Estimates for ideal, clean interfaces

surrogate r2SCAN+rVV10 run on Pnnm CrB4(101) on Pnma SrNbO3(010) finished: separation work = 2.15 J/m2
surrogate r2SCAN+rVV10 run on Zr5Ge3(10-10) [P63/mcm]/Cr5B3(101) [I4/mcm] finished: separation work = 4.36 J/m2
surrogate r2SCAN+rVV10 run on Hf5Si3(10-10) [P63/mcm]/YIr2(110) [Fd-3m] finished: separation work = 6.09 J/m2
surrogate r2SCAN+rVV10 run on Ni3P(110) [I-4]/YSe(100) [Fm-3m] finished: separation work = 1.98 J/m2
surrogate r2SCAN+rVV10 run on P63/mmc Lu(10-11) on P21/m TaSe3(10-1) finished: separation work = 3.04 J/m2
surrogate r2SCAN+rVV10 run on Ti5Se4(110) [I4/m]/NaHF2(01-12) [R-3m] (remark: this method failed a lab check: work of separation) finished: separation work = 0.5 J/m2
surrogate r2SCAN+rVV10 run on film of Au(111) on rock salt-type KBr(110) (remark: this method failed a lab check: a work of adhesion's change between two substrates) finished: ideal work of separation (W_sep) = 0.48 J/m2
surrogate r2SCAN+rVV10 run on R32 Ni3Se2(01-12) on R32 Ga7Te10(01-12) (remark: this method failed a lab check: work of separation) finished: separation work = 0.57 J/m2
surrogate r2SCAN+rVV10 run on Co2MnSi(110) [Fm-3m]/Cu3Sn(100) [Pmmn] finished: separation work = 2.94 J/m2
surrogate r2SCAN+rVV10 run on GaSe(0001) [P-6m2]/Ag3AsS4(010) [Pmn21] finished: separation work = 0.27 J/m2
surrogate r2SCAN+rVV10 run on ZrB12(100) [Fm-3m]/ZnS(100) [F-43m] (remark: this method failed a lab check: work of separation) finished: separation work = 1.79 J/m2
surrogate r2SCAN+rVV10 run on HoTe(100) [Fm-3m]/LaOS(201) [Cmce] (remark: this method failed a lab check: work of separation) finished: separation work = 1.17 J/m2
surrogate r2SCAN+rVV10 run on Fm-3m TaC(100) on Fm-3m Rb2SnCl6(100) (remark: this method failed a lab check: work of separation) finished: separation work = 0.34 J/m2
surrogate r2SCAN+rVV10 run on Be(0001) on NbSi2(11−21) (C40 structure) (remark: this method has passed no lab check, and failed one on pairs that react) finished: ideal work of separation (W_sep) = 2.91 J/m2
surrogate r2SCAN+rVV10 run on NbP(101) [I41md]/BiTi8O7(010) [Cmmm] finished: separation work = 2.11 J/m2
surrogate r2SCAN+rVV10 run on ZrTe2(0001) [P-3m1]/Ag2SeO4(001) [Fddd] (remark: this method failed a lab check: work of separation) finished: separation work = 0.36 J/m2
surrogate r2SCAN+rVV10 run on BaAg5(11-21) [P6/mmm]/MoO2(100) [P21/c] finished: separation work = 1.19 J/m2
surrogate r2SCAN+rVV10 run on MnAs(10-11) [P63/mmc]/Pd(100) [Fm-3m] finished: separation work = 3.19 J/m2
surrogate r2SCAN+rVV10 run on MgSb2O6(001) [P42/mnm]/SnO2(110) [P42/mnm] finished: separation work = 1.97 J/m2
surrogate r2SCAN+rVV10 run on Cu2ZnSiTe4(110) [I-42m]/LaYO3(100) [Pnma] finished: separation work = 0.83 J/m2
surrogate r2SCAN+rVV10 run on CrB(111) [Cmcm]/MgAg(100) [Pm-3m] finished: separation work = 2.55 J/m2
surrogate r2SCAN+rVV10 run on P4/mmm TaRu(111) on R-3m RbTbSe2(10-11) (remark: this method failed a lab check: work of separation) finished: separation work = 1.5 J/m2
surrogate r2SCAN+rVV10 run on LiH(100) [Fm-3m]/RuTe2(100) [Pa-3] finished: separation work = 0.36 J/m2
surrogate r2SCAN+rVV10 run on Ti(10-11) [P63/mmc]/LiCoO2(10-14) [R-3m] (remark: this method failed a lab check: work of separation) finished: separation work = 4.42 J/m2